| crystal | symmetry | case | method | remark | result |
|---|---|---|---|---|---|
| InNaTe2S6 | Fdd2 | Mg interstitial defect, in the growth that favours it most | ML-r2SCAN with HSE06 band edges | further charges may be stable | defect formation energy E^f for a mid-gap Fermi level 1.3 eV |
| Sr3(BiO3)As | P63/mmc | Li on Sr's site, in the growth that favours it most | ML-r2SCAN with HSE06 band edges | further charges may be stable | defect formation energy E^f for a mid-gap Fermi level 0.9 eV |
| Fr2GeF6 | P-3m1 | Fr vacancy, in the growth that favours it most | ML-r2SCAN with HSE06 band edges | further charges may be stable | defect formation energy E^f for a mid-gap Fermi level -0.5 eV |
| TiO2 (titania) | Pnma | H interstitial defect | an ML model of the study of a defect (r2SCAN, against HSE06's band edges) | further charges may be stable | defect formation energy at mid-gap under the most favorable growth conditions -0.4 eV |
| BaSr2AlO4F | I4/mcm | In replacing Al, in the growth that favours it most | ML-r2SCAN with HSE06 band edges | further charges may be stable | defect formation energy E^f for a mid-gap Fermi level 0.5 eV |
| Mg2PN3 | Cmc21 | Mo on P's site | an ML model of the study of a defect (r2SCAN, against HSE06's band edges, with one trapped carrier's self-interaction removed) | further charges may be stable | defect formation energy at mid-gap under the most favorable growth conditions 2.2 eV |
| VNb3O8 | P21/c | vacant Nb site, in the growth that favours it most | ML-r2SCAN with HSE06 band edges | further charges may be stable | defect formation energy E^f for a mid-gap Fermi level 0.8 eV |
| AgFe(SeO3)2 | P21212 | S replacing Se | an ML model of the study of a defect (r2SCAN+rVV10, against HSE06's band edges) | further charges may be stable | defect formation energy at mid-gap under the most favorable growth conditions 0.7 eV |
| Ag2HgGeTe3S | Cm | Li interstitial defect | an ML model of the study of a defect (r2SCAN+rVV10, against HSE06's band edges) | further charges may be stable | defect formation energy at mid-gap under the most favorable growth conditions 0.7 eV |
| ZnRhGaO4 | R3m | C replacing Ga, in the growth that favours it most | ML-r2SCAN with HSE06 band edges | further charges may be stable | defect formation energy E^f for a mid-gap Fermi level 2.2 eV |
| NaTa3O8 | R-3 | Na antisite on the Ta site, in the growth that favours it most | ML-r2SCAN with HSE06 band edges | further charges may be stable | defect formation energy E^f for a mid-gap Fermi level 3.8 eV |
| C13H6S12 | P-1 | Sb replacing S | an ML model of the study of a defect (r2SCAN+rVV10, against HSE06's band edges) | further charges may be stable | defect formation energy at mid-gap under the most favorable growth conditions 2.3 eV |
| ZnS | P63mc | interstitial Ge | an ML model of the study of a defect (r2SCAN, against HSE06's band edges) | further charges may be stable | defect formation energy at mid-gap under the most favorable growth conditions 3.6 eV |
| Sr2HfO4 | P42/ncm | N on O's site | an ML model of the study of a defect (r2SCAN, against HSE06's band edges) | further charges may be stable | defect formation energy at mid-gap under the most favorable growth conditions 1.3 eV |
| Y2Zn2S5 | C2/c | P on S's site | an ML model of the study of a defect (r2SCAN, against HSE06's band edges) | further charges may be stable | defect formation energy at mid-gap under the most favorable growth conditions 1.2 eV |
| Sr2ZrO4 | I4/mmm | vacant Sr site, in the growth that favours it most | ML-r2SCAN with HSE06 band edges | further charges may be stable | defect formation energy E^f for a mid-gap Fermi level 0.6 eV |